Estimates for ideal, clean interfaces

formula; functional; remark; interfacial work of separation [J/m^2]
MoSi2 (101)–Pd (111) interface; estimated r2SCAN+rVV10; this method has passed no lab check, and failed one on pairs that react; 4.4
F-43m ZnTe (110)/P21212 As2SO6 (001) interface; estimated r2SCAN+rVV10; -; 0.2
Fm-3m Cu(100) on P6/mmm AlB2(0001); estimated r2SCAN+rVV10; -; 3.5
R-3c Ni3C (01-12)/P42/mmc PtS (110) interface; estimated r2SCAN+rVV10; this method failed a lab check: work of separation; 2.8
P63/mmc Zr(10-11) on P-3m1 SrMg2N2(0001); estimated r2SCAN+rVV10; this method failed a lab check: work of separation; 2
Ia-3 Y2O3 (110)/R32 Ga7Te10 (01-12) interface; estimated r2SCAN+rVV10; -; 0.8
Pm-3m Po(100) on P2/c GdTaO4(001); estimated r2SCAN+rVV10; this method failed a lab check: work of separation; 0.3
Fd-3m YIr2 (110)/Ima2 Ca2Ga2O5 (010) interface; estimated r2SCAN+rVV10; this method failed a lab check: work of separation; 2.8
I-42d CuAlS2 (110)/Cmc21 K2Se3 (100) interface; estimated r2SCAN+rVV10; -; 0.8
Pm-3m NbRh3 (111)/I-42m V3S (101) interface; estimated r2SCAN+rVV10; -; 4.1
HfSi2 (111)–RuAl (110) interface; estimated r2SCAN+rVV10; this method has passed no lab check, and failed one on pairs that react; 4.1
Fm-3m Al (110)/P63/mmc NbSe2 (0001) interface; estimated r2SCAN+rVV10; -; 1.1
P-421c Pd4S (001)/I4/mmm SrO2 (001) interface; estimated r2SCAN+rVV10; this method failed a lab check: work of separation; 1.1
Pm-3m ZrIr3 (110)/Im-3m Cs (110) interface; estimated r2SCAN+rVV10; -; 1.2
Al2SiO5 (101)–Cr (110) interface; estimated r2SCAN+rVV10; this method failed a lab check: a work of adhesion's change between two substrates; 1.6
P6/mmm TaB2 (10-11)/I4/mcm W2B (211) interface; estimated r2SCAN+rVV10; -; 4.2
I4/mcm Ni2B(101) on Fm-3m AgCl(100); estimated r2SCAN+rVV10; this method failed a lab check: work of separation; 1.6
Pm-3m Ti3InN (100)/P63/mmc Tb (10-10) interface; estimated r2SCAN+rVV10; -; 2.6
NbN (110)–Au (001) interface; estimated r2SCAN+rVV10; this method has passed no lab check, and failed one on pairs that react; 2.5
Cmcm ZrSi2 (010)/P4/nmm SnO (001) interface; estimated r2SCAN+rVV10; this method failed a lab check: work of separation; 1.4
P6/mmm ScB2(0001) on Pmmn RuB2(110); estimated r2SCAN+rVV10; -; 4.7
I4/m Nb5Te4(110) on I4/mmm NbPd3(101); estimated r2SCAN+rVV10; -; 2.4
Fm-3m Rh (111)/I-42d ZnCN2 (110) interface; estimated r2SCAN+rVV10; this method failed a lab check: work of separation; 1.1
R-3c Ni3C(11-23) on I4/mcm Nb5Si3(101); estimated r2SCAN+rVV10; -; 4.2